Task: estimate the ML-r2SCAN result for CuZn2Sb in P21.
Answer: estimated band gap 0.00 eV

Q: What does ML-rev-vdW-DF2 give for InMgS4Y in No. 2?
A: The energy of formation is -1.41 eV per atom.

Q: What does ML-r2SCAN with HSE06's shift give for amorphous Pt40Bi29Mo21La10 oxide (remark: a learned potential made the glass; this method failed a lab check)?
A: The estimated Tauc gap is 3.50 eV.

Q: What does ML-r2SCAN+rVV10 with HSE06 band edges give for W(110) on antifluorite-type Na2O(111)?
A: The electron barrier is 2.50 eV.

Task: estimate the ML-HSE06 result for AlCuF6 in No. 225.
Answer: estimated band gap 3.58 eV

Task: estimate the ML-r2SCAN result for LiNaO3Ru in No. 12.
Answer: hole mass 7.8 m_e

Q: What does ML-r2SCAN+rVV10 give for non-crystalline Al42Te58 (remark: a learned potential made the glass)?
A: The formation energy is -0.38 eV/atom.

Q: What does ML-r2SCAN give for crystalline Ni3Ru in contact with amorphous ZrO2, with 4.5 O/nm² at the interface (remark: a learned potential made the glass; this method failed a lab check)?
A: The effective work function is 5.12 eV.

Q: What does ML-r2SCAN give for In2K2O6Pt in No. 12?
A: The hole mass is 3.4 m_e.

Q: What does ML-r2SCAN with HSE06's shift give for non-crystalline 89.5TiO2-10.5Ta2O5 (mol%) (remark: a learned potential made the glass; this method failed a lab check)?
A: The estimated Tauc gap is 4.07 eV.

Task: estimate the ML-HSE06+SOC result for the interface of InxAl1−xAs (x = 0.5) with In0.125Al0.5625Ga0.3125As0.3125Sb0.6875 on GaSb(110) (remark: this method failed a lab check).
Answer: hole barrier from the first layer into the second -0.41 eV

Q: What does ML-r2SCAN give for N2TmZr in No. 166?
A: The mean linear thermal expansion at 300 K is 6.8 ppm/K.

Q: What does ML-HSE06 give for I6MoTh in No. 12?
A: The estimated band gap is 2.62 eV.

Q: What does ML-r2SCAN give for SrLuCuSe2S in P-1?
A: The mean electron mass is 0.52 electron masses.

Q: What does ML-r2SCAN+rVV10 give for Sc(0001) on orthorhombic perovskite-type NaTaO3(010) (remark: this method failed a lab check)?
A: The work of separation is 1.56 J/m².

Q: What does ML-r2SCAN+rVV10 with HSE06 band edges give for ZnP2(001)/Ca4As2O(001)?
A: The valence offset (film less substrate) is -0.39 eV.